Calculated results with some random noise added

Q: What does approximate hybrid DFT (HSE06) give for a vacancy of Be next to a vacancy of O in wurtzite BeO (space group P63mc) (remark: v_Be–v_O(-4) is lower with its parts further apart; v_Be–v_O(-4) may not be converged)?
A: The binding energy (V_Be (q = -2) + V_O (q = -2) -> (V_Be-V_O) (q = -4), positive = bound) is -1.58 eV.

Q: What does approximate hybrid DFT (HSE06) give for the lanthanum-vacancy pair (LaAl–VAl) in sapphire (aluminium oxide) (remark: La_Al–v_Al(+2) can rearrange into a lower defect; the host may rearrange around La_Al–v_Al(+2); La_Al–v_Al can rearrange into a lower defect; the host may rearrange around v_Al(+1); v_Al can rearrange into a lower defect)?
A: The binding energy (La_Al (q = +1) + V_Al (q = +1) -> (La_Al-V_Al) (q = +2), positive = bound) is 1.76 eV.

Q: What does approximate hybrid DFT (HSE06) give for Ca on Hf's site next to Lu on Hf's site in monoclinic HfO2 (space group P21/c)?
A: The binding energy (Ca_Hf (q = -2) + Lu_Hf (q = -1) -> (Ca_Hf-Lu_Hf) (q = -3), positive = bound) is -0.69 eV.

Task: estimate the approximate hybrid DFT (HSE06) result for the silicon-vacancy pair (SiY–VO) in C-type yttrium(III) oxide.
Answer: binding energy (Si_Y (q = +1) + V_O (q = 0) -> (Si_Y-V_O) (q = +1), positive = bound) 0.86 eV

Task: estimate the approximate hybrid DFT (HSE06) result for the strontium-strontium pair (SrHf–SrHf) in monoclinic HZO (HfZrO4) (space group Pc) (ordered alloy structure) (remark: the host may rearrange around Sr_Hf–Sr_Hf(+1); a lower state of Sr_Hf–Sr_Hf(+1) may be missing; the host may rearrange around Sr_Hf(+1)).
Answer: binding energy (Sr_Hf (q = 0) + Sr_Hf (q = +1) -> (Sr_Hf-Sr_Hf) (q = +1), positive = bound) 0.84 eV

Task: estimate the approximate hybrid DFT (HSE06) result for the magnesium-vacancy pair (MgZr–VO) in m-zirconium oxide.
Answer: binding energy (Mg_Zr (q = -2) + V_O (q = +2) -> (Mg_Zr-V_O) (q = 0), positive = bound) 1.61 eV

Q: What does approximate hybrid DFT (HSE06) give for the boron-manganese pair (BGa–MnGa) in gallium(III) nitride (GaN)?
A: The (0/-) thermodynamic transition level above the valence band edge is 1.74 eV.

Q: What does approximate hybrid DFT (HSE06) give for the fluorine-nitrogen pair (FO–NO) in α-quartz silicon dioxide?
A: The binding energy (F_O (q = -1) + N_O (q = -1) -> (F_O-N_O) (q = -2), positive = bound) is -0.54 eV.

Q: What does approximate DFT (r2SCAN) give for H_i migration in zircon-type hafnium orthosilicate (q = +1)?
A: The E_mig along [0 0 1] is 0.23 eV.

Task: estimate the approximate hybrid DFT (HSE06) result for Zr_i migration in zincblende boron arsenide (q = 0).
Answer: ΔE_m for 3D migration 2.36 eV

Q: What does approximate DFT (r2SCAN) give for F_i migration in ruthenium metal (Ru)?
A: The E_mig along [0 0 1] is 0.17 eV.

Task: estimate the approximate hybrid DFT (HSE06) result for the carbon-oxygen pair (CN–ON) in sinoite (disilicon dinitride oxide) (remark: C_N–O_N(0) has rearranged away from the named sites).
Answer: (+/0) thermodynamic transition level above the valence band edge 1.47 eV

Q: What does approximate hybrid DFT (HSE06) give for Al on La's site next to Ge on La's site in hexagonal La2O3 (space group P-3m1)?
A: The (-/3-) thermodynamic transition level above the valence band edge is 4.37 eV.

Q: What does approximate hybrid DFT (HSE06) give for the magnesium-phosphorus pair (MgSi–PSi) in beta-silicon nitride?
A: The binding energy (Mg_Si (q = -1) + P_Si (q = +1) -> (Mg_Si-P_Si) (q = 0), positive = bound) is 1.05 eV.

Task: estimate the approximate hybrid DFT (HSE06) result for the hydrogen-hydrogen pair (H_i–H_i) in 2H-tungsten diselenide.
Answer: binding energy (H_i (q = +1) + H_i (q = +1) -> (H_i-H_i) (q = +2), positive = bound) -0.28 eV

Q: What does approximate DFT (r2SCAN) give for Si_i migration in hexagonal boron nitride (q = 0, unpaired electrons: 2)?
A: The migration energy barrier E_m parallel to the (0 0 1) plane is 0.21 eV.

Task: estimate the approximate hybrid DFT (HSE06) result for the niobium-oxygen pair (NbW–OS) in 2H-tungsten disulphide.
Answer: binding energy (Nb_W (q = -1) + O_S (q = 0) -> (Nb_W-O_S) (q = -1), positive = bound) 0.11 eV

Q: What does approximate hybrid DFT (HSE06) give for the iron-nitrogen pair (FeGa–NO) in beta-gallia (space group C2/m) (remark: the host may rearrange around Fe_Ga–N_O(+5); Fe_Ga–N_O(+5) may not be converged)?
A: The binding energy (Fe_Ga (q = +1) + N_O (q = +4) -> (Fe_Ga-N_O) (q = +5), positive = bound) is -0.61 eV.

Q: What does approximate hybrid DFT (HSE06) give for the vacancy-hydrogen pair (V_C–H_i) in cubic carbon (C) (space group Fd-3m)?
A: The (-/2-) thermodynamic transition level below the conduction band edge is 0.92 eV.

Q: What does approximate hybrid DFT (HSE06) give for a defect pair of vanadium on the silicon site and a silicon-site vacancy in 4H-silicon carbide (remark: vanadium_Si–v_Si(0) can rearrange into a lower defect; vanadium_Si–v_Si can rearrange into a lower defect)?
A: The (0/-) thermodynamic transition level above the valence band edge is 1.5 eV.

Q: What does approximate hybrid DFT (HSE06) give for interstitial H next to interstitial H in zinc-blende AlAs (space group F-43m) (remark: at or just beyond a band edge in HSE06)?
A: The (0/2-) thermodynamic transition level above the valence band edge is 2.12 eV.

Q: What does approximate hybrid DFT (HSE06) give for the arsenic-oxygen pair (As_Si–O_i) in zincblende GeSi (ordered alloy structure) (remark: As_Si–O_i(+1) can rearrange into a lower defect)?
A: The binding energy (p-type limit, E_F = E_v, positive = bound) is 0.21 eV.

Q: What does approximate hybrid DFT (HSE06) give for the indium-indium pair (InGa–InGa) in gallium(III) arsenide (GaAs)?
A: The binding energy (n-type limit, E_F = E_c, positive = bound) is -0.3 eV.

Task: estimate the approximate hybrid DFT (HSE06) result for Sn_i migration in rhombohedral lanthanum aluminum oxide (q = 0) (remark: r2SCAN's barrier changed by -0.60 eV from the smaller supercell to the larger, so it may not be converged in the cell's size).
Answer: ΔE_m for 3D migration 1.81 eV